These notes report only estimates from a machine-learned model of what the named methods would give, not calculations or measurements. Some random noise has been added.

Checked the surrogate r2SCAN+rVV10 relaxed adhesion energy (work per area to split the interface, minimized over which surface keeps the impurity) for an overlayer of In(101) on paratellurite-type TeO₂(101) with boron at a dose of 9.3e14 cm^-2 at the buried interface (remark: this method failed a lab check: a work of adhesion's change between two substrates) and got 0.5 J/m^2.
Within the surrogate HSE06 approximation, the pair binding energy (neutral pair from neutral constituents, isolated defects minus complex) for the (Fe_Ge + In_Ge) complex in Ge takes the value about 0.52 eV.
According to surrogate HSE06, the complex binding energy (neutral pair from neutral constituents, isolated defects minus complex) for the (Mn_Ti–C_i) defect complex in tetragonal SrTiO3 (#140) equals about 1.7 eV.
Note that the surrogate HSE06 Eb (energy released on pairing) for neutral pair from neutral constituents for substitutional Nb next to a Cr interstitial (Nb_Si–Crᵢ) in diamond cubic Si is 1.9 eV.
Surrogate HSE06 puts the binding energy of the complex (neutral pair from neutral constituents, isolated defects minus complex) for Bi on Zr's site next to Ti on Zr's site in HfZrO4 (Pc, an ordered alloy) at 0.6 eV.
As for the Zn(0001)/rock salt-type LiCl(001) junction incorporating a sheet density of 1.3e15 hydrogen atoms per cm² (remark: not checked against measurements), the work of separation with surrogate r2SCAN comes out at about 0.2 J/m^2.
The surrogate r2SCAN data give the relaxed interfacial work of separation for an overlayer of CuPd(110) on tugarinovite-type WO₂(100) with boron at 3/4 monolayer coverage at the buried interface (remark: not checked against measurements) as 1.67 J/m^2.
According to surrogate r2SCAN, the segregation energy (best interface site versus semiconductor bulk, negative values favour pile-up) for the iron interstitial where TiIr (relaxed from COD 1523519) meets Si(001) (remark: an idealized interface) equals -2.2 eV.
We consider Ru(0001) deposited over 4.1 oxygen atoms per square nanometre on HfO₂(111) (baddeleyite type) (remark: not checked against measurements), for which the surrogate r2SCAN work of separation (relaxed separated slabs minus the joined interface, per unit area, with the impurity on its preferred side) is 0.86 J/m^2.
We consider the Au(001)/aluminium diboride-type ScB₂(101̄1) interface after the addition of chromium at a dose of 7.2e14 cm^-2 (remark: this method has passed no lab check, and failed one on pairs that react), for which the surrogate r2SCAN+rVV10 work of separation (relaxed separated slabs minus the joined interface, per unit area, with the impurity on its preferred side) is about 3.61 J/m^2.
